Approximate values from a learned model for materials that may not exist (not first-principles results):

We ran ML-DFT (r2SCAN) on AlOSc2Ti in P4/mmm, no. 123 and found that its modulus of elasticity in shear is 73 GPa.
When 6H SiC(10-10) deposited on ScPtSb(110) [F-43m] is calculated with ML-r²SCAN+rVV10 (remark: this method failed a lab check), the work per unit area to separate the interface into two free surfaces is 2.6 J/m².
We ran ML-hybrid DFT (HSE06) on C16Ca4Mg9Ni3O48 in P-1, no. 2 and found that its predicted band gap E_g is 5.5 eV.
We ran ML-r²SCAN with HSE06 band edges on the RhO2/3C-SiC(001) interface (remark: this method failed a lab check) and found that its Schottky barrier height for electrons is 0.6 eV.
When Ge7H12O4 in P-1, no. 2 is calculated with ML-r²SCAN+rVV10, the average electron effective mass is 1.3 m₀.
We ran ML-DFT (r2SCAN) on SnY2Zn2 in Amm2, no. 38 and found that its plasma frequency ω_p is 3.1 eV.
We ran ML-r²SCAN+U and HSE06 on F6HfMn in Pmmn, no. 59 and found that its static dielectric constant κ is 7.
We ran ML-DFT (r2SCAN) on amorphous Zn49S31Ta16Ti4 oxide (remark: a learned potential made the glass) and found that its predicted E_g including tail states is 3.5 eV.
We ran ML-DFT (r2SCAN) on SbTe2Ti3 (0001) in P63/mmc, no. 194 and found that its surface energy γ is 0.6 J/m².
We ran ML-DFT (r2SCAN) on Mg9Sc2Ti3Y10 in P4/mmm, no. 123 and found that its modulus of elasticity in shear is 28 GPa.
When Fm-3m NaCl(110) on P4mm PbNiO3(100), fit 2 is calculated with ML-r²SCAN+rVV10 with HSE06 band edges, the barrier height for holes going from NaCl to PbNiO3 is -1.1 eV.
We ran ML-DFT (PBEsol) on NdTeSe2 in Cmcm and found that its electrical resistivity at 300 K is 19 μΩ cm.
When the (100) surface of ScPdB in Pnma is calculated with ML-DFT (r2SCAN), the E_vac − E_F is 2.7 eV.
When AlPt3Y3 (130) in Cmcm, no. 63 is calculated with ML-DFT (r2SCAN), the E_vac − E_F is 3.5 eV.
When C(100) [Fd-3m] contacted by Mo2GaC(0001) [P63/mmc] is calculated with ML-r²SCAN+rVV10 with HSE06 band edges (remark: this method failed a lab check), the Schottky barrier height for electrons is 4.3 eV.
We ran ML-r²SCAN+rVV10 on bilayer GaSiTe (remark: this method failed a lab check) and found that its energy per unit area required to separate the layers is 0.26 J/m².
When a film of Cr3Zr on a-ZrO2, interfacial oxygen 4.5 nm⁻² is calculated with ML-DFT (r2SCAN) (remark: a learned potential made the glass), the rigid work of separation is 3.6 J/m².
When Ca4Cu3Si in Immm is calculated with ML-DFT (r2SCAN), the formation energy per atom is -0.2 eV/atom.
When CrCu6 in Fm-3m, no. 225 is calculated with ML-DFT (r2SCAN), the plasma frequency ω_p is 4.6 eV.
When AgCaSc4Sn2Te6 in P2/m, no. 10 is calculated with ML-r²SCAN+rVV10, the predicted band gap E_g is 0.0 eV.
When B8In3Si2 (10-11) in P6/mmm, no. 191 is calculated with ML-DFT (PBEsol), the surface energy γ is 1.2 J/m².
We ran ML-r²SCAN+rVV10 on amorphous Si55Cu45 oxynitride with 59% N (remark: a learned potential made the glass) and found that its modulus of elasticity is 131 GPa.
We ran ML-r²SCAN+rVV10 on the (12-1) surface of TlIrTe3 in P21/m and found that its E_vac − E_F is 4.6 eV.
When Fm-3m LiF(100) on Fddd BaAu2P4(011) is calculated with ML-r²SCAN+rVV10 with HSE06 band edges, the barrier height for holes going from LiF to BaAu2P4 is -5.3 eV.